Surrogate-model predictions

ML-predicted r2SCAN+rVV10 predicts that tetragonal NbPd3(001) on tetragonal BaCu2O2(001) (remark: this method failed a lab check: work of separation) has a work of separation W_sep of 2.83 J m-2.
ML-predicted r2SCAN+rVV10 predicts that R-3m Ti8C5(01-12) on Pna21 ZnCl2(010) (remark: this method failed a lab check: work of separation) has a work of separation W_sep of 1.56 J m-2.
ML-predicted r2SCAN+rVV10 gives P-421c Pd4S(100) on C2/m As2Te3(001) (remark: this method failed a lab check: work of separation) a work of separation W_sep of 2 J m-2.
ML-predicted r2SCAN+rVV10 predicts that fcc Cu(111) on cubic MnO(100) (remark: this method failed a lab check: work of separation) has a work of separation W_sep of 1.31 J m-2.
ML-predicted r2SCAN+rVV10 predicts that K(110) on a rutile-structured TiO2(110) substrate (remark: this method failed a lab check: a work of adhesion's change between two substrates) has a work of separation W_sep of 1.32 J m-2.
ML-predicted r2SCAN+rVV10 gives monoclinic NbSb2(001) on orthorhombic NiSi(111) a work of separation W_sep of 3.08 J m-2.
ML-predicted r2SCAN+rVV10 gives cubic LaZn(100) on cubic Cu3NbSe4(100) (remark: this method failed a lab check: work of separation) a work of separation W_sep of 1.85 J m-2.
ML-predicted r2SCAN+rVV10 predicts that rhombohedral BaGeF6(10-10) on tetragonal Zr3GeO8(001) has a work of separation W_sep of 0.56 J m-2.
ML-predicted r2SCAN+rVV10 predicts that hexagonal Ru(0001) on orthorhombic BiTi8O7(010) has a work of separation W_sep of 3.12 J m-2.
ML-predicted r2SCAN+rVV10 gives L12 CuAu3(111) on bcc Li(100) a work of separation W_sep of 2.47 J m-2.
ML-predicted r2SCAN+rVV10 predicts that cubic PbTe(110) on cubic RbCaF3(110) has a work of separation W_sep of 0.64 J m-2.
ML-predicted r2SCAN+rVV10 gives Sb(0001) on a Si-ended La2SiO5(010) substrate (remark: this method failed a lab check: a work of adhesion's change between two substrates) a work of separation W_sep of 0.32 J m-2.
ML-predicted r2SCAN+rVV10 gives P-6m2 WN(0001) on Pnma NiSi(111) a work of separation W_sep of 5.25 J m-2.
ML-predicted r2SCAN+rVV10 gives orthorhombic Gd3NbO7(010) on cubic Cu3VS4(100) a work of separation W_sep of 0.86 J m-2.
ML-predicted r2SCAN+rVV10 predicts that tetragonal MoSi2(001) on cubic InAs(110) (remark: this method failed a lab check: work of separation) has a work of separation W_sep of 1.34 J m-2.
ML-predicted r2SCAN+rVV10 predicts that cubic PtP2(100) on tetragonal BaTiO3(100) has a work of separation W_sep of 1.38 J m-2.